# Estimates from a network trained on simulations for known or invented materials (not calculations)

an ML model of a dielectric-dependent hybrid + SOC run on interface of β-In0.25Ga1.75O3 with β-AlGaO3 (substrate: β-Al1.5Ga0.5O3(001)) (remark: this method failed a lab check) finished: valence band step from β-AlGaO3 to β-In0.25Ga1.75O3 = 0.21 eV
an ML model of a dielectric-dependent hybrid + SOC run on β-Al1.25In0.5Ga0.25O3/β-Al1.25Ga0.75O3 on β-Ga2O3(001) (remark: this method failed a lab check) finished: valence band step from β-Al1.25Ga0.75O3 to β-Al1.25In0.5Ga0.25O3 = 0.11 eV
an ML model of a dielectric-dependent hybrid + SOC run on interface of KTaO3 with Ba0.5Pb0.5SnO3 (substrate: KNb0.75Sb0.25O3(001)) (remark: this method failed a lab check) finished: valence band step from Ba0.5Pb0.5SnO3 to KTaO3 = -0.27 eV
an ML model of a dielectric-dependent hybrid + SOC run on interface of BiScO3 with Ba0.5Sr0.5Sn0.5Ti0.5O3 (substrate: LSAT(001)) (remark: this method failed a lab check) finished: valence band step from Ba0.5Sr0.5Sn0.5Ti0.5O3 to BiScO3 = 1.39 eV
an ML model of a dielectric-dependent hybrid + SOC run on BaZrO3/Ba0.5Ca0.5Zr0.25Hf0.75O3 on Ba0.5Pb0.5Hf0.75Sn0.25O3(001) (remark: this method failed a lab check) finished: valence band step from Ba0.5Ca0.5Zr0.25Hf0.75O3 to BaZrO3 = 0.12 eV
an ML model of a dielectric-dependent hybrid + SOC run on interface of β-Al1.25Ga0.75O3 with β-Al0.25In0.5Ga1.25O3 (substrate: β-Ga2O3(001)) (remark: this method failed a lab check) finished: valence band step from β-Al0.25In0.5Ga1.25O3 to β-Al1.25Ga0.75O3 = -0.39 eV
an ML model of a dielectric-dependent hybrid + SOC run on interface of β-Al1.25In0.25Ga0.5O3 with β-Al0.75In0.25GaO3 (substrate: β-Ga2O3(−201)) (remark: this method failed a lab check) finished: valence band step from β-Al0.75In0.25GaO3 to β-Al1.25In0.25Ga0.5O3 = -0.18 eV
an ML model of a dielectric-dependent hybrid + SOC run on interface of Ca0.5Pb0.5Hf0.25Sn0.75O3 with BaTi0.75Ge0.25O3 (substrate: K0.5Ag0.5Ta0.25Nb0.75O3(001)) (remark: this method failed a lab check) finished: valence band step from BaTi0.75Ge0.25O3 to Ca0.5Pb0.5Hf0.25Sn0.75O3 = 0.64 eV
an ML model of a dielectric-dependent hybrid + SOC run on interface of β-AlIn0.5Ga0.5O3 with β-Al0.75Ga1.25O3 (substrate: β-AlIn0.25Ga0.75O3(−201)) (remark: this method failed a lab check) finished: valence band step from β-Al0.75Ga1.25O3 to β-AlIn0.5Ga0.5O3 = 0.37 eV
an ML model of a dielectric-dependent hybrid + SOC run on interface of La0.5Y0.5LuO3 with LaAl0.5In0.5O3 (substrate: KTaO3(001)) (remark: this method failed a lab check) finished: valence band step from LaAl0.5In0.5O3 to La0.5Y0.5LuO3 = 0.51 eV
an ML model of a dielectric-dependent hybrid + SOC run on LaScO3/PbSn0.5Ti0.5O3 on K0.5Ag0.5TaO3(001) (remark: this method failed a lab check) finished: valence band step from PbSn0.5Ti0.5O3 to LaScO3 = -0.82 eV
an ML model of a dielectric-dependent hybrid + SOC run on interface of PbZr0.25Sn0.75O3 with K0.5Na0.5Ta0.75Nb0.25O3 (substrate: KTaO3(001)) (remark: this method failed a lab check) finished: valence band step from K0.5Na0.5Ta0.75Nb0.25O3 to PbZr0.25Sn0.75O3 = 0.63 eV
an ML model of a dielectric-dependent hybrid + SOC run on interface of La0.5Y0.5LuO3 with AgTa0.5Nb0.5O3 (substrate: La0.5Bi0.5In0.5Lu0.5O3(001)) (remark: this method failed a lab check) finished: valence band step from AgTa0.5Nb0.5O3 to La0.5Y0.5LuO3 = -0.35 eV
an ML model of a dielectric-dependent hybrid + SOC run on interface of Ba0.5Sr0.5Ti0.5Ge0.5O3 with LaAl0.5Sc0.5O3 (substrate: KTaO3(001)) (remark: this method failed a lab check) finished: valence band step from LaAl0.5Sc0.5O3 to Ba0.5Sr0.5Ti0.5Ge0.5O3 = 0.17 eV
an ML model of a dielectric-dependent hybrid + SOC run on interface of β-Al1.25In0.5Ga0.25O3 with β-Al1.25Ga0.75O3 (substrate: β-Al0.25In0.5Ga1.25O3(−201)) (remark: this method failed a lab check) finished: valence band step from β-Al1.25Ga0.75O3 to β-Al1.25In0.5Ga0.25O3 = 0.21 eV
an ML model of a dielectric-dependent hybrid + SOC run on β-Al1.5Ga0.5O3/β-Al1.25In0.25Ga0.5O3 on β-Al1.5Ga0.5O3(−201) (remark: this method failed a lab check) finished: valence band step from β-Al1.25In0.25Ga0.5O3 to β-Al1.5Ga0.5O3 = -0.37 eV
an ML model of a dielectric-dependent hybrid + SOC run on Ba0.5Ca0.5SnO3/SrZr0.25Ti0.75O3 on SrTiO3(001) (remark: this method failed a lab check) finished: valence band step from SrZr0.25Ti0.75O3 to Ba0.5Ca0.5SnO3 = -0.68 eV
an ML model of a dielectric-dependent hybrid + SOC run on interface of PbHf0.25Ti0.75O3 with AgTaO3 (substrate: PbSn0.5Ti0.5O3(001)) (remark: this method failed a lab check) finished: valence band step from AgTaO3 to PbHf0.25Ti0.75O3 = 0.38 eV
an ML model of a dielectric-dependent hybrid + SOC run on interface of KTaO3 with SrHf0.25Sn0.75O3 (substrate: BiAl0.25Sc0.75O3(001)) (remark: this method failed a lab check) finished: valence band step from SrHf0.25Sn0.75O3 to KTaO3 = 0.45 eV
an ML model of a dielectric-dependent hybrid + SOC run on interface of SrHfO3 with KTaO3 (substrate: LaScO3(001)) (remark: this method failed a lab check) finished: valence band step from KTaO3 to SrHfO3 = -0.39 eV
an ML model of a dielectric-dependent hybrid + SOC run on interface of β-In0.5Ga1.5O3 with β-Al0.25Ga1.75O3 (substrate: β-Al0.25In0.25Ga1.5O3(010)) (remark: this method failed a lab check) finished: valence band step from β-Al0.25Ga1.75O3 to β-In0.5Ga1.5O3 = -0.01 eV
an ML model of a dielectric-dependent hybrid + SOC run on interface of BiGaO3 with Ba0.5Sr0.5TiO3 (substrate: Ba0.5Ca0.5GeO3(001)) (remark: this method failed a lab check) finished: valence band step from Ba0.5Sr0.5TiO3 to BiGaO3 = 0.77 eV
an ML model of a dielectric-dependent hybrid + SOC run on interface of BiGaO3 with Ba0.5Pb0.5Hf0.5Ti0.5O3 (substrate: BaSnO3(001)) (remark: this method failed a lab check) finished: valence band step from Ba0.5Pb0.5Hf0.5Ti0.5O3 to BiGaO3 = 0.33 eV
an ML model of a dielectric-dependent hybrid + SOC run on interface of La0.5Y0.5ScO3 with KTaO3 (substrate: LaScO3(001)) (remark: this method failed a lab check) finished: valence band step from KTaO3 to La0.5Y0.5ScO3 = -0.09 eV
an ML model of a dielectric-dependent hybrid + SOC run on interface of KTa0.75Sb0.25O3 with BaZrO3 (substrate: PbSn0.75Ti0.25O3(001)) (remark: this method failed a lab check) finished: valence band step from BaZrO3 to KTa0.75Sb0.25O3 = 0.00 eV
an ML model of a dielectric-dependent hybrid + SOC run on interface of NaNbO3 with SrHf0.25Sn0.75O3 (substrate: SrZr0.25Ti0.75O3(001)) (remark: this method failed a lab check) finished: valence band step from SrHf0.25Sn0.75O3 to NaNbO3 = 0.66 eV
an ML model of a dielectric-dependent hybrid + SOC run on interface of BiAl0.25Y0.75O3 with KNbO3 (substrate: KTaO3(001)) (remark: this method failed a lab check) finished: valence band step from KNbO3 to BiAl0.25Y0.75O3 = 0.87 eV
an ML model of a dielectric-dependent hybrid + SOC run on β-In0.25Ga1.75O3/β-AlIn0.5Ga0.5O3 on β-Al1.5Ga0.5O3(−201) (remark: this method failed a lab check) finished: valence band step from β-AlIn0.5Ga0.5O3 to β-In0.25Ga1.75O3 = -0.10 eV
an ML model of a dielectric-dependent hybrid + SOC run on interface of BiAl0.25Y0.75O3 with BaZr0.5Ge0.5O3 (substrate: Sr0.5Pb0.5Sn0.75Ti0.25O3(001)) (remark: this method failed a lab check) finished: valence band step from BaZr0.5Ge0.5O3 to BiAl0.25Y0.75O3 = 1.20 eV
an ML model of a dielectric-dependent hybrid + SOC run on interface of β-Al0.5In0.25Ga1.25O3 with β-Al1.5Ga0.5O3 (substrate: β-Al1.25In0.25Ga0.5O3(010)) (remark: this method failed a lab check) finished: valence band step from β-Al1.5Ga0.5O3 to β-Al0.5In0.25Ga1.25O3 = 0.27 eV
an ML model of a dielectric-dependent hybrid + SOC run on Sr0.5Pb0.5TiO3/NaSbO3 on LaGa0.5Sc0.5O3(001) (remark: this method failed a lab check) finished: valence band step from NaSbO3 to Sr0.5Pb0.5TiO3 = 1.76 eV
an ML model of a dielectric-dependent hybrid + SOC run on Sr0.5Ca0.5Zr0.5Ti0.5O3/BiInO3 on KTaO3(001) (remark: this method failed a lab check) finished: valence band step from BiInO3 to Sr0.5Ca0.5Zr0.5Ti0.5O3 = -1.11 eV